Machine-learning estimates, not calculations

Q: What does ML-predicted r²SCAN+rVV10 give for a MgAu (111)/W$_2$B (001) junction?
A: The work of separation is 3 J/m².

Q: What does ML-predicted r²SCAN+rVV10 give for P63/mmc Sr(10-11) on P-3m1 AgScSe2(10-10) (remark: this method failed a lab check: work of separation)?
A: The work of separation is 1.6 J/m².

Q: What does ML-predicted r²SCAN+rVV10 give for a monoclinic MoO$_2$ (010)/YPd$_3$ (111) junction?
A: The work of separation is 2.1 J/m².

Q: What does ML-predicted r²SCAN+rVV10 give for a TiH$_2$ (112)/c-BN (110) junction (remark: this method failed a lab check: work of separation)?
A: The work of separation is 1.5 J/m².

Q: What does ML-predicted r²SCAN+rVV10 give for a CuAl$_2$ (110)/1T'-MoTe$_2$ (001) junction?
A: The work of separation is 0.7 J/m².

Q: What does ML-predicted r²SCAN+rVV10 give for the interface between Zr (0001) and Mo$_2$N (100) (remark: this method has passed no lab check, and failed one on pairs that react)?
A: The work of separation is 4.5 J/m².

Task: estimate the ML-predicted r²SCAN+rVV10 result for a MoSi$_2$ (101)/MgF$_2$ (100) junction (remark: this method failed a lab check: work of separation).
Answer: work of separation 0.3 J/m²

Task: estimate the ML-predicted r²SCAN+rVV10 result for Pm-3m RuAl(110) on Pm-3m SrTl(111).
Answer: work of separation 2.1 J/m²

Task: estimate the ML-predicted r²SCAN+rVV10 result for the interface between CuAu (101) and SnO$_2$ (100) (remark: this method failed a lab check: a work of adhesion's change between two substrates).
Answer: work of separation 0.9 J/m²

Task: estimate the ML-predicted r²SCAN+rVV10 result for a LaSeF (10$\bar{1}$2)/SiC (100) (F$\bar{4}$3m) junction.
Answer: work of separation 2.2 J/m²

Q: What does ML-predicted r²SCAN+rVV10 give for the interface between Nb (110) and ZrSiO$_4$ (100) (remark: this method failed a lab check: a work of adhesion's change between two substrates)?
A: The work of separation is 1.6 J/m².

Task: estimate the ML-predicted r²SCAN+rVV10 result for a ThS$_2$ (011)/MnF$_2$ (100) junction.
Answer: work of separation 0.9 J/m²